compound, symmetry, functional, predicted excess of the optical onset over the energy gap [eV]
C12H44Cl6Sn6O4, P-1, ML-r2SCAN+rVV10 shifted to the HSE06 gap, 0.09
SnSCN, R3m, ML-r2SCAN shifted to the HSE06 gap, 0.46
Mo2Bi6Hf3S23, P-1, ML-r2SCAN+rVV10 shifted to the HSE06 gap, 0.17
BiLi2AsSe4, P2/m, ML-r2SCAN shifted to the HSE06 gap, 0.59
Mg(SH)Cl, P63mc, ML-r2SCAN+rVV10 shifted to the HSE06 gap, 0.27
RbNaN2O6, C2/c, ML-r2SCAN shifted to the HSE06 gap, 0.55
Mn2NiBa4O12, R-3m, ML-r2SCAN+U shifted to the HSE06 gap, 0.12
Cs2YbMnC6N6, Fm-3m, ML-r2SCAN shifted to the HSE06 gap+SOC, 0.17
Ge16H20Sb2, P21/c, ML-r2SCAN+rVV10 shifted to the HSE06 gap, 0.19
ZnK7H5O2, Pm, ML-r2SCAN shifted to the HSE06 gap, 0.10
CuC12O4H8Br2, P-1, ML-r2SCAN+rVV10 shifted to the HSE06 gap, 0.25
C5H5F5O2Be, P-1, ML-r2SCAN+rVV10 shifted to the HSE06 gap, 0.04